Approximate values from a learned model for real and hypothetical materials (not first-principles results).

[ML-DFT-r2SCAN] BaBeCr2O8 in R-3, at 300 K: heat capacity weighted anharmonic linewidth percent of frequency = 2.91
[ML-DFT-r2SCAN] ZrTaGa₈Ge₂ in P321, No. 150: elastic constant (C12) = 58 GPa
[ML-r2SCAN+rVV10] Tl₂KBi in P6₃/mmc, No. 194: volume = 35.4 Å³ per atom
[ML-r2SCAN+rVV10] K(110) on an OsB₂(210) substrate (remark: this method failed a lab check): work of adhesion (at most twice the metal's surface energy) = 0.271 J/m²
[ML-DFT-r2SCAN] AgTaIrO₆ in P-31c, No. 163, T = 300 K: median speed (heat carriers) = 1.95 km/s
[ML-r2SCAN+rVV10 shifted to the HSE06 gap] AgBi₂Te₃Br in P2₁/m, No. 11: refractive index at long wavelengths = 4.03
[ML-DFT-HSE06] CsNbOBr₄ in C2, No. 5: estimated least direct gap with spin-orbit coupling = 2.79 eV
[ML-r2SCAN+rVV10] Tl₂In₂Br₃Cl₃ in R-3c, No. 167: distance to the next valence band = 0.075 eV